# Estimates from a network trained on simulations for real and hypothetical materials

ML-r²SCAN+SOC run on orthorhombic C2H4CaN8O2 (Imm2) finished: r2SCAN band gap with spin-orbit coupling = 3.94 eV
ML-r²SCAN+SOC run on rhombohedral Ta2VAg3S3O6 (R-3) finished: r2SCAN band gap with spin-orbit coupling = 0.57 eV
ML-r²SCAN+SOC run on rhombohedral K2TlLaI6 (R3) finished: r2SCAN band gap with spin-orbit coupling = 3.06 eV
ML-r²SCAN+SOC run on monoclinic LiBeAlTe2Se (C2) finished: r2SCAN band gap with spin-orbit coupling = 2.52 eV
ML-r²SCAN+SOC run on triclinic Si18H26K2N2O4S4 (P-1) finished: r2SCAN band gap with spin-orbit coupling = 3.02 eV
ML-r²SCAN+SOC run on orthorhombic C5H8N2S (Cmcm) finished: r2SCAN band gap with spin-orbit coupling = 3.17 eV
ML-r²SCAN+SOC run on monoclinic BYF (Cm) finished: r2SCAN band gap with spin-orbit coupling = 7.82 eV
ML-r²SCAN+SOC run on orthorhombic CuInCl4 (Pna21) finished: r2SCAN band gap with spin-orbit coupling = 1.36 eV
ML-r²SCAN+SOC run on hexagonal K6SnS4 (P63mc) finished: r2SCAN band gap with spin-orbit coupling = 1.73 eV
ML-r²SCAN+SOC run on Tl2ScAcS4 (P2/m) finished: r2SCAN band gap with spin-orbit coupling = 1.46 eV
ML-r²SCAN+SOC run on orthorhombic Ba3AsN (Pnma) finished: r2SCAN band gap with spin-orbit coupling = 0.97 eV
ML-r²SCAN+SOC run on YAgSe2 (Imma) finished: r2SCAN band gap with spin-orbit coupling = 1.28 eV
ML-r²SCAN+SOC run on TlLaF6 (C2/c) finished: r2SCAN band gap with spin-orbit coupling = 4.00 eV
ML-r²SCAN+SOC run on trigonal KCaLaCl6 (P-31c) finished: r2SCAN band gap with spin-orbit coupling = 5.20 eV
ML-r²SCAN+SOC run on RbNa3Li4Ti2S8 (C2/m) finished: r2SCAN band gap with spin-orbit coupling = 2.43 eV
ML-r²SCAN+SOC run on triclinic C8H11N4NaO8 (P-1) finished: r2SCAN band gap with spin-orbit coupling = 2.96 eV
ML-r²SCAN+SOC run on monoclinic Ca4GeN4 (P21/c) finished: r2SCAN band gap with spin-orbit coupling = 1.84 eV
ML-r²SCAN+SOC run on monoclinic ZnAsF5 (C2/c) finished: r2SCAN band gap with spin-orbit coupling = 5.24 eV
ML-r²SCAN+SOC run on monoclinic GaO2F3 (C2/c) finished: r2SCAN band gap with spin-orbit coupling = 3.16 eV
ML-r²SCAN+SOC run on tetragonal Rb4TlF5 (I4) finished: r2SCAN band gap with spin-orbit coupling = 4.73 eV
ML-r²SCAN+SOC run on orthorhombic Sr4Be3Al4S13 (Pmc21) finished: r2SCAN band gap with spin-orbit coupling = 3.40 eV
ML-r²SCAN+SOC run on monoclinic O12H12N2S2 (P21) finished: r2SCAN band gap with spin-orbit coupling = 6.31 eV
ML-r²SCAN+SOC run on monoclinic Ga4Cu2Ag2TeS7 (C2) finished: r2SCAN band gap with spin-orbit coupling = 0.99 eV
ML-r²SCAN+SOC run on triclinic C8H11As5 (P-1) finished: r2SCAN band gap with spin-orbit coupling = 2.36 eV
ML-r²SCAN+SOC run on cubic Ca3PI3 (I4132) finished: r2SCAN band gap with spin-orbit coupling = 2.35 eV
ML-r²SCAN+SOC run on Sr2LaPaAs4 (P2/m) finished: r2SCAN band gap with spin-orbit coupling = 0.51 eV
ML-r²SCAN+SOC run on cubic Sr2SbInO6 (Pn-3) finished: r2SCAN band gap with spin-orbit coupling = 2.39 eV
ML-r²SCAN+SOC run on orthorhombic CsK2BaCl5 (Immm) finished: r2SCAN band gap with spin-orbit coupling = 5.23 eV
ML-r²SCAN+SOC run on Cs2Ba4Al9Bi3O20 (P21/c) finished: r2SCAN band gap with spin-orbit coupling = 0.85 eV
ML-r²SCAN+SOC run on orthorhombic Ti3H9SeCl9O4 (Pmn21) finished: r2SCAN band gap with spin-orbit coupling = 2.03 eV
ML-r²SCAN+SOC run on (H3O)ClO4 (P21/c) finished: r2SCAN band gap with spin-orbit coupling = 6.77 eV
ML-r²SCAN+SOC run on orthorhombic H2SiCO (Pnma) finished: r2SCAN band gap with spin-orbit coupling = 5.26 eV